Task: estimate the ML-r2SCAN meta-GGA result for hexagonal yttrium magnesium boride Y27MgB53 (space group P-6m2, hexagonal) (remark: probably metallic, and in good metals electrons carry most of the heat).
Answer: minimum phonon thermal conductivity 1.9 W m⁻¹ K⁻¹

Task: estimate the ML-r2SCAN meta-GGA result for monoclinic Ba4LaYHfO12 (space group C2, monoclinic).
Answer: minimum phonon thermal conductivity 1.0 W m⁻¹ K⁻¹